YScZr6 (P4/mmm) was studied in ML-r²SCAN, where its ω_p equals 3.61 eV.

Within ML-r²SCAN, CuAg2Pt (P4/nmm) is found to have an ω_p of 6.78 eV.

Ba2Sr6RhPt (Fm-3m) was studied in ML-r²SCAN, where its ω_p equals 2.53 eV.

Within ML-r²SCAN, CeAuSn3 (I4mm) is found to have an ω_p of 3.57 eV.

Within ML-r²SCAN, La3Ru2Sn4 (C2/m) is found to have an ω_p of 2.22 eV.

YMn2Ga2C (P4/mmm) was studied in ML-r2SCAN, from the Fermi surface, where its direction-averaged plasma frequency equals 2.94 eV.

Within ML-r2SCAN, from the Fermi surface, Co5Ru3 (Cmmm) is found to have a direction-averaged plasma frequency of 4.96 eV.

Within ML-r²SCAN, Ca2RhGa6 (C2/m) is found to have an ω_p of 3.97 eV.

Within ML-r²SCAN, Ti13Mn4In3Ga15W3 (P4/m) is found to have an ω_p of 2.00 eV.

Within ML-r²SCAN, La12Cd3FePd3Pt3 (Pmm2) is found to have an ω_p of 2.19 eV.

Y6As2BiTe3 (C2/m) was studied in ML-r2SCAN+rVV10, where its ω_p equals 3.25 eV.

WGa2Si (P42/n) was studied in ML-r²SCAN, where its ω_p equals 2.09 eV.

Within ML-r²SCAN, Sr3CrSe5 (P-62m) is found to have an ω_p of 2.34 eV.

Sr4Nb5ZnGeN6 (R-3m) was studied in ML-r²SCAN, where its ω_p equals 2.70 eV.

Y2Cu3Zn8In6 (R-3m) was studied in ML-r²SCAN, where its intraband plasma energy at the r2SCAN level equals 4.26 eV.

Within ML-r²SCAN, PtInTe4 (C2/m) is found to have an ω_p of 3.89 eV.